Properties predicted by machine learning for materials that may not exist (not first-principles results).

According to ML-DFT (r2SCAN), a crystalline Nb3Lu gate electrode on a-Al2O3, with 4.5 interfacial O atoms per nm² (remark: a learned potential made the glass) has an unrelaxed interfacial separation energy per unit area of 2.87 J/m^2.
At the ML-DFT (r2SCAN) level, a P gate electrode on a-Al2O3 (remark: a learned potential made the glass) shows an unrelaxed interfacial separation energy per unit area of 1.16 J/m^2.
According to ML-DFT (r2SCAN), a RhLa gate electrode on a-ZrO2 (remark: a learned potential made the glass) has an unrelaxed interfacial separation energy per unit area of 3.10 J/m^2.
At the ML-DFT (r2SCAN) level, a crystalline Zr gate electrode on a-HfSiO4 (remark: a learned potential made the glass) shows an unrelaxed interfacial separation energy per unit area of 3.08 J/m^2.
According to ML-DFT (r2SCAN), a GaLa gate electrode on a-SiO2 (remark: a learned potential made the glass) has an unrelaxed interfacial separation energy per unit area of 2.10 J/m^2.
At the ML-DFT (r2SCAN) level, Ir3Ru on amorphous HfO2 (remark: a learned potential made the glass) shows an unrelaxed interfacial separation energy per unit area of 1.97 J/m^2.
According to ML-DFT (r2SCAN), a Ca3Ta gate electrode on a-SiO2 (remark: a learned potential made the glass) has an unrelaxed interfacial separation energy per unit area of 3.09 J/m^2.
According to ML-DFT (r2SCAN), a Pt3Fe gate electrode on a-HfO2 (remark: a learned potential made the glass) has an unrelaxed interfacial separation energy per unit area of 1.69 J/m^2.
According to ML-DFT (r2SCAN), Cu3Al on amorphous HfO2 (remark: a learned potential made the glass) has an unrelaxed interfacial separation energy per unit area of 1.61 J/m^2.
At the ML-DFT (r2SCAN) level, Y3Au on amorphous Al2O3 with 7 O/nm² between them (remark: a learned potential made the glass) shows an unrelaxed interfacial separation energy per unit area of 3.16 J/m^2.
According to ML-DFT (r2SCAN), a Cr3Re gate electrode on a-SiO2 (remark: a learned potential made the glass) has an unrelaxed interfacial separation energy per unit area of 1.75 J/m^2.
According to ML-DFT (r2SCAN), a crystalline Mo3Pd gate electrode on a-ZrO2 (remark: a learned potential made the glass) has an unrelaxed interfacial separation energy per unit area of 2.66 J/m^2.
According to ML-DFT (r2SCAN), a crystalline IrMo gate electrode on a-HfO2, with 7 interfacial O atoms per nm² (remark: a learned potential made the glass) has an unrelaxed interfacial separation energy per unit area of 2.72 J/m^2.
At the ML-DFT (r2SCAN) level, a largely disordered Ti3Hf gate electrode on a-HfSiO4 (remark: a learned potential made the glass) shows an unrelaxed interfacial separation energy per unit area of 3.65 J/m^2.
According to ML-DFT (r2SCAN), a crystalline PdRe gate electrode on a-HfSiO4 (remark: a learned potential made the glass) has an unrelaxed interfacial separation energy per unit area of 1.13 J/m^2.
At the ML-DFT (r2SCAN) level, HfSc on amorphous SiO2 (remark: a learned potential made the glass) shows an unrelaxed interfacial separation energy per unit area of 3.64 J/m^2.
According to ML-DFT (r2SCAN), a crystalline HfC gate electrode on a-HfO2, with 7 interfacial O atoms per nm² (remark: a learned potential made the glass) has an unrelaxed interfacial separation energy per unit area of 2.58 J/m^2.
At the ML-DFT (r2SCAN) level, a TcSi3 gate electrode on a-SiO2 (remark: a learned potential made the glass) shows an unrelaxed interfacial separation energy per unit area of 0.47 J/m^2.
At the ML-DFT (r2SCAN) level, Ti3Pt on amorphous SiO2 (remark: a learned potential made the glass) shows an unrelaxed interfacial separation energy per unit area of 2.79 J/m^2.
At the ML-DFT (r2SCAN) level, a largely disordered Al3Pt gate electrode on a-HfO2, with 4.5 interfacial O atoms per nm² (remark: a learned potential made the glass) shows an unrelaxed interfacial separation energy per unit area of 3.28 J/m^2.
According to ML-DFT (r2SCAN), a TaY gate electrode on a-SiO2 (remark: a learned potential made the glass) has an unrelaxed interfacial separation energy per unit area of 3.02 J/m^2.
According to ML-DFT (r2SCAN), a Hf3Ga gate electrode on a-HfO2 (remark: a learned potential made the glass) has an unrelaxed interfacial separation energy per unit area of 3.44 J/m^2.
At the ML-DFT (r2SCAN) level, NbSi3 on amorphous HfO2 with 2 O/nm² between them (remark: a learned potential made the glass) shows an unrelaxed interfacial separation energy per unit area of 2.54 J/m^2.
At the ML-DFT (r2SCAN) level, a largely disordered PtY gate electrode on a-Al2O3 (remark: a learned potential made the glass) shows an unrelaxed interfacial separation energy per unit area of 3.61 J/m^2.